# Values estimated by a neural network for materials that may not exist

ML-r2SCAN+rVV10 with HSE06 band edges gives a film of Sn(100) on YVO4(100) an electron barrier of 0.29 eV. ML-r2SCAN+rVV10 with HSE06 band edges predicts that a film of Os(0001) on ThO2(110) has an electron barrier of 3.29 eV. ML-r2SCAN+rVV10 with HSE06 band edges predicts that a film of CuAu(101) on AlN(10−10) has an electron barrier of 3.32 eV. ML-r2SCAN+rVV10 with HSE06 band edges gives W(110) on SnO2(101) (rutile structure) an electron barrier of -0.28 eV. ML-r2SCAN+rVV10 with HSE06 band edges predicts that a film of Rh(001) on BaO(110) has an electron barrier of 1.01 eV. ML-r2SCAN+rVV10 with HSE06 band edges gives a film of Sr(111) on AlF3(10−10) an electron barrier of 2.21 eV. ML-r2SCAN+rVV10 with HSE06 band edges gives a film of Au(111) on Hf-ended SrHfO3(101) an electron barrier of 3.32 eV. ML-r2SCAN+rVV10 with HSE06 band edges gives a film of Sb(0001) on KBr(001) an electron barrier of 3.12 eV. ML-r2SCAN+rVV10 with HSE06 band edges gives Hf(0001) on ScPO4(100) (zircon structure) an electron barrier of 1.69 eV. ML-r2SCAN+rVV10 with HSE06 band edges predicts that a film of Ni(111) on LaPO4(001) has an electron barrier of 3.30 eV. ML-r2SCAN+rVV10 with HSE06 band edges predicts that a film of Pt(001) on Y2Si2O7(111) has an electron barrier of 3.26 eV. ML-r2SCAN+rVV10 with HSE06 band edges predicts that CuZn(110) on ZnWO4(010) (wolframite structure) has an electron barrier of 0.66 eV. ML-r2SCAN+rVV10 with HSE06 band edges predicts that Ni(111) on LiGaO2(010) (β-NaFeO2 structure) has an electron barrier of 1.68 eV. ML-r2SCAN+rVV10 with HSE06 band edges gives a film of Tl(0001) on zinc blende-structured BN(110) an electron barrier of 1.74 eV. ML-r2SCAN+rVV10 with HSE06 band edges gives a film of Ir(001) on MgWO4(−111) an electron barrier of 1.35 eV. ML-r2SCAN+rVV10 with HSE06 band edges predicts that a film of K(110) on YF3(010) has an electron barrier of 1.89 eV. ML-r2SCAN+rVV10 with HSE06 band edges gives Cd(0001) on Sr-ended SrZrO3(101) (orthorhombic perovskite structure) an electron barrier of 2.07 eV. ML-r2SCAN+rVV10 with HSE06 band edges predicts that Pt3Sn(111) on YAlO3(100) (orthorhombic perovskite structure) has an electron barrier of 3.87 eV. ML-r2SCAN+rVV10 with HSE06 band edges gives a film of Ba(110) on SrO-ended SrTiO3(001) an electron barrier of 0.04 eV. ML-r2SCAN+rVV10 with HSE06 band edges gives a film of Co(0001) on Sn-ended SrSnO3(010) an electron barrier of 0.91 eV. ML-r2SCAN+rVV10 with HSE06 band edges gives Al3Sc(111) on Sr-ended SrHfO3(010) (orthorhombic perovskite structure) an electron barrier of 1.60 eV. ML-r2SCAN+rVV10 with HSE06 band edges gives CuAu(101) on Ca-ended CaZrO3(010) (orthorhombic perovskite structure) an electron barrier of 2.45 eV. ML-r2SCAN+rVV10 with HSE06 band edges gives a film of RuAl(110) on TiO2-ended BaTiO3(001) an electron barrier of 0.11 eV. ML-r2SCAN+rVV10 with HSE06 band edges gives RuAl(110) on NaTaO3(120) (orthorhombic perovskite structure) an electron barrier of 0.32 eV. ML-r2SCAN+rVV10 with HSE06 band edges gives a film of Cu(111) on CaZrO3(001) an electron barrier of 1.91 eV. ML-r2SCAN+rVV10 with HSE06 band edges gives a film of Al(111) on Pb-ended PbTiO3(100) an electron barrier of 0.82 eV. ML-r2SCAN+rVV10 with HSE06 band edges predicts that a film of Ag(111) on Li3PO4(010) has an electron barrier of 4.54 eV. ML-r2SCAN+rVV10 with HSE06 band edges predicts that a film of Cu(111) on Hf-ended SrHfO3(101) has an electron barrier of 2.67 eV. ML-r2SCAN+rVV10 with HSE06 band edges gives a film of NiAl(110) on WO3(001) an electron barrier of 0.07 eV. ML-r2SCAN+rVV10 with HSE06 band edges gives a film of V(110) on Si2N2O(010) an electron barrier of 3.57 eV. ML-r2SCAN+rVV10 with HSE06 band edges predicts that a film of Mo(110) on LiTaO3(10−10) has an electron barrier of 0.98 eV. ML-r2SCAN+rVV10 with HSE06 band edges predicts that a film of TiN(001) on LaAlO3(10−10) has an electron barrier of 0.88 eV.